ML estimates for materials that may not exist.

Ag(111) on PbWO₄(001) (scheelite structure) by ML-r2SCAN+rVV10 with HSE06 band edges → Schottky barrier height for electrons 1.2 eV
Pd₆Ga₃Ho₅Y₃ (#194) by ML-r²SCAN → shear elastic modulus 30 GPa
LuLiS2 (P21/c) by ML-r²SCAN → CBM effective mass 0.6 m₀
MgSe0.875Te0.125/In0.3125Al0.6875P on GaAs(001) by ML-HSE06 + spin-orbit coupling (remark: this method failed a lab check) → VBO (first layer relative to the second layer) -0.5 eV
melt-quenched amorphous SiAlMgYOxNy (Si:Al:Mg:Y = 74:12:7:7, O:N = 95:5) by ML-r²SCAN (remark: a learned potential made the glass) → E_form -2.9 eV per atom
(0001) Re₃IrZr₂ surface (#166) by ML-r²SCAN → work function 3.1 eV
GaAs0.4375Sb0.5625/In0.5Al0.375Ga0.125As on In0.75Al0.25As(001) by ML-HSE06 + spin-orbit coupling (remark: this method failed a lab check) → VBO (first layer relative to the second layer) 0.6 eV
B in Pd at 600 K by ML-r²SCAN → ΔG_seg (bulk → GB) -0.3 eV
Sr2Th6Ge2Se9O3 (R-3c) by ML-GW (G0W0 from r2SCAN) → predicted bandgap 0.8 eV
B2 PrCd(100) contact on B1 BeO(100) by ML-r2SCAN+rVV10 with HSE06 band edges (remark: this method failed a lab check; 4f levels left out) → Schottky barrier height for electrons 3.6 eV
(101̄1) Co₂ZnF₆ surface (#162), from the bulk band edges by ML-HSE → ionization potential (IP) 8.1 eV
Sr8CoAu2 (C2/m) by ML-r²SCAN → shear elastic modulus 9 GPa
β-(In₀.₂₅Ga₀.₇₅)₂O₃/β-(Al₀.₁₂₅Ga₀.₈₇₅)₂O₃ heterostructure, pseudomorphic on β-Al₀.₇₅Ga₁.₂₅O₃(001) by an ML model of a dielectric-dependent hybrid + spin-orbit coupling (remark: this method failed a lab check) → CBO (second layer relative to the first layer) 0.6 eV
Ru in Ta at 600 K by ML-r²SCAN → ΔG_seg (bulk → GB) -0.4 eV
Co₃Gd₂Ge₅ (#15) by ML-r²SCAN → shear elastic modulus 65 GPa
amorphous Fe66Si24Sc10 by ML-r²SCAN (remark: a learned potential made the glass) → density (d) 6.1 g/cm³